Machine-learning estimates, not calculations

4H-SiC, B on C's site next to interstitial Cu by surrogate HSE06 (remark: shallow levels aren't counted) → thermodynamic charge transition level (+1/0) from the valence band 0.26 eV
baddeleyite (ZrO2), gallium substituting for zirconium paired with an oxygen atom at an interstitial site by ML-estimated HSE06 (remark: shallow levels aren't counted) → +1/0 level relative to the VBM 1.39 eV